Approximate values: calculated results with some random noise added.

The pair binding energy (neutral pair from neutral constituents, positive means attraction) obtained with approximate DFT-HSE06 for a vacant silicon site neighboring the hydrogen interstitial in sinoite (Si2N2O) (remark: the host may rearrange around v_Si–H_i(0); v_Si–H_i(0) may not be converged; v_Si can rearrange into a lower defect) is about 4.43 eV.
With approximate DFT-r2SCAN, the metastable (+/0) CTL above the VBM for calcium substituting for hafnium neighboring tungsten substituting for hafnium in monoclinic HfO2 is -0.1 eV.
If you need the activation energy of the diffusion coefficient for Nb migration by the vacancy mechanism in Al (Fm-3m, fcc, on Al's site, paired with a vacancy of Al), approximate DFT-r2SCAN gives about 3.0 eV.
For chlorine substituting for oxygen neighboring zirconium substituting for aluminum in corundum (Al2O3) (remark: Cl_O–Zr_Al(-2) has rearranged away from the named sites; the host may rearrange around Cl_O–Zr_Al(-2); some electrons of Cl_O–Zr_Al(-3) may be the host's own), we find the approximate DFT-HSE06 (2−/3−) CTL below the CBM to be 0.20 eV.
For a system consisting of a Σ19(116) W grain boundary with B at interstitial sites 1 and 2, the approximate r2SCAN (Ansatz, on a learned potential's structure, mesh ang: 32) mean segregation energy ΔE_seg per point defect is about -3.66 eV.
Entry for carbon substituting for oxygen neighboring lanthanum substituting for hafnium in monoclinic HfO2 (P21/c, monoclinic): approximate DFT-r2SCAN pair binding energy ((C_O–La_Hf)³⁺ from C_O⁴⁺ + La_Hf⁻, positive means attraction) = 1.64 eV.
In the approximate DFT-HSE06 description of a carbon–silicon divacancy in 3C-SiC (remark: v_Si can rearrange into a lower defect), the pair binding energy ((Va_C–Va_Si)⁻ from Va_C⁰ + Va_Si⁻, positive means attraction) is about 3.6 eV.
Checked the approximate HSE06 + SOC conduction band offset E_c(In0.25Ga0.75As) − E_c(Al0.5625Ga0.4375As0.9375Sb0.0625) for the Al0.5625Ga0.4375As0.9375Sb0.0625/Ga0.75In0.25As heterojunction, pseudomorphic on InP(001) and got -0.6 eV.
Evaluating the (3+/2+) CTL above the VBM for carbon substituting for oxygen in HfO2 (Pca21, orthorhombic) with approximate PBE0 gives about 2.94 eV.
The approximate DFT-HSE06 pair binding energy (neutral pair from neutral constituents, positive means attraction) for the fluorine interstitial neighboring the hydrogen interstitial in bixbyite In2O3 (remark: F_i can rearrange into a lower defect) is about 2.47 eV.
For oxygen substituting for nitrogen neighboring a vacant nitrogen site in AlN, the (0/−) CTL below the CBM expected from approximate DFT-HSE06 is 1.1 eV.
For the E_seg (from bulk Si) for interfacial Cu_i in Si0.75Ge0.25/Si(110) (impurity sheet density 1.19×10¹⁴ cm⁻²) (remark: the alloy is an ordered stand-in), the approximate DFT-HSE06 value is about 0.06 eV.
According to approximate DFT-HSE06, the (0/2−) CTL below the CBM for carbon substituting for oxygen neighboring a vacant oxygen site in beta-Ga2O3 (C2/m, monoclinic) equals about 0.82 eV.
Based on approximate PBE0, the pair binding energy ((Va_Ca–Va_Ca)⁰ from Va_Ca⁰ + Va_Ca⁰, positive means attraction) for a calcium divacancy in fluorite CaF2 (remark: the host may rearrange around v_Ca–v_Ca(0); the host may rearrange around v_Ca(0)) is estimated at about 1.19 eV.
In this work, the dopant segregation energy referenced to the bulk for substitutional In on Si site 1 (1 Ti and 4 Si neighbors) in layer 1 of the a-Ti0.50Si0.50/Si interface (sample 23) at the approximate HSE06 + SOC level is -1.4 eV.
